Estimates from a network trained on simulations for known or invented materials (not calculations)

Q: What does ML-r2SCAN+rVV10 give for Si$_{14}$H$_{28}$Cu$_{2}$O$_{20}$ (No. 2)?
A: The mean electron effective mass is 25 electron masses.

Task: estimate the ML-DFT-r2SCAN result for a (130)-oriented surface of Th$_{3}$Si (No. 86).
Answer: work function 3.2 eV

Q: What does ML-HSE06+SOC give for the interface of AlP$_{0.0625}$As$_{0.9375}$ with Ge on GaAs(001) (remark: this method failed a lab check)?
A: The electron barrier from the first layer into the second is 0.0 eV.

Task: estimate the ML-r2SCAN+rVV10 result for the (211) surface of InPo (Pm-3m).
Answer: work function 4.5 eV

Q: What does ML-r2SCAN+rVV10 give for a (11$\bar{2}$)-oriented surface of UPb$_{2}$Li$_{3}$Se$_{6}$ (No. 12)?
A: The ionization potential is 5.1 eV.

Task: estimate the ML-r2SCAN+U result for Pb$_{3}$Rh$_{3}$CoTiO$_{10}$ (No. 1).
Answer: formation energy -1.5 eV per atom

Q: What does ML-DFT-r2SCAN give for Sc$_{12}$Cu$_{11}$Sr$_{12}$TlS$_{36}$ (No. 44)?
A: The formation energy is -1.8 eV per atom.

Task: estimate the ML-r2SCAN+U result for BiNi$_{9}$V$_{3}$Ti$_{3}$O$_{21}$ (No. 2).
Answer: hole mass 13 m_e

Task: estimate the ML-DFT-r2SCAN result for a (11$\bar{2}$2)-oriented surface of AlTlSiO$_{4}$ (No. 173).
Answer: surface energy 1.2 J/m²

Task: estimate the ML-r2SCAN+rVV10 with HSE06 band edges result for monolayer PtS2 on Sn(101) (remark: this method failed a lab check).
Answer: electron barrier 0.8 eV

Task: estimate the ML-HSE06+SOC result for the interface of InP with In$_{0.5625}$Al$_{0.25}$Ga$_{0.1875}$P on Al$_{0.0625}$Ga$_{0.9375}$P(001) (remark: this method failed a lab check).
Answer: hole barrier from the first layer into the second 0.3 eV

Task: estimate the ML-DFT-HSE06 result for Nb$_{3}$Rb$_{2}$Cl$_{9}$ (No. 12).
Answer: estimated band gap 1.6 eV

Q: What does ML-r2SCAN+rVV10 give for Pb(001) on TiO2(101) (rutile structure) (remark: this method failed a lab check)?
A: The work of separation is 0.5 J/m².

Task: estimate the ML-DFT-HSE06 result for La2S3 (P21/m).
Answer: electronic permittivity 5.9

Task: estimate the ML-r2SCAN+U and HSE06 result for Li2NiInF7 (Pnma).
Answer: static dielectric constant 7

Q: What does ML-r2SCAN with HSE06 band edges give for the Au$_{5}$Sn/c-BN(110) metal-semiconductor junction (remark: this method failed a lab check)?
A: The electron barrier is 2.3 eV.

Q: What does ML-r2SCAN+rVV10 with HSE06 band edges give for Li(110) on ZnTiO$_{3}$(0001)?
A: The electron barrier is 0.7 eV.

Task: estimate the ML-DFT-r2SCAN result for Zr4SBr2Cl2O (P63/mmc).
Answer: formation energy -1.9 eV per atom

Task: estimate the ML-r2SCAN with hybrid band edges result for an a-Sc$_{0.5}$Sn$_{0.5}$O$_{1.07}$P$_{0.46}$/MoS$_{2}$ monolayer gate stack (remark: a learned potential made the glass; this method failed a lab check).
Answer: electron barrier 1.6 eV

Q: What does ML-DFT-r2SCAN give for a (110)-oriented surface of gallium antimonate (GaSbO$_{4}$) (No. 65)?
A: The ionization potential is 8.1 eV.

Q: What does ML-r2SCAN with HSE06's shift give for amorphous Si81Al11Sr8 oxynitride with 60% N (remark: a learned potential made the glass; this method failed a lab check)?
A: The estimated Tauc gap is 4.9 eV.

Task: estimate the ML-r2SCAN+rVV10 result for C$_{9}$H$_{20}$N$_{2}$O$_{4}$ (No. 4).
Answer: hole mass 11 m_e

Task: estimate the ML-DFT-r2SCAN result for a (0001)-oriented surface of HgRb$_{4}$P$_{2}$ (No. 166).
Answer: surface energy 0.1 J/m²

Q: What does ML-r2SCAN with HSE06 band edges give for Cs on the Al site (Cs$_{Al}$) in AlLi$_{2}$CsO$_{3}$ (No. 40) (remark: further charges may be stable)?
A: The transition level above valence band (+1/0) is 1.5 eV.

Task: estimate the ML-r2SCAN+rVV10 with HSE06 band edges result for HfS$_{2}$ monolayer/Re(0001) (remark: this method failed a lab check).
Answer: electron barrier 0.3 eV

Task: estimate the ML-r2SCAN+rVV10 result for GeSe monolayer/NiSi$_{2}$(110).
Answer: unrelaxed work of separation 0.7 J/m²

Task: estimate the ML-r2SCAN+rVV10 with HSE06 band edges result for TiS$_{3}$ monolayer/As(0001) (remark: this method failed a lab check).
Answer: electron barrier 0.3 eV

Q: What does ML-DFT-r2SCAN give for Sn$_{3}$AuBa$_{2}$ (No. 69)?
A: The shear modulus is 27 GPa.

Task: estimate the ML-r2SCAN+U result for CdCu$_{2}$O$_{3}$ (No. 59) (absolute temperature 300 K).
Answer: isotopically pure lattice thermal conductivity 10 W/(m K)

Q: What does ML-DFT-r2SCAN give for In$_{2}$La$_{6}$CO (No. 6)?
A: The estimated band gap is 0.0 eV.

Q: What does ML-r2SCAN+U give for Mo$_{2}$La$_{3}$O$_{10}$ (No. 1)?
A: The mean electron effective mass is 8 electron masses.

Q: What does ML-r2SCAN with HSE06 band edges give for the TiPt$_{8}$/H-terminated diamond(100) metal-semiconductor junction (remark: this method failed a lab check)?
A: The electron barrier is 4.9 eV.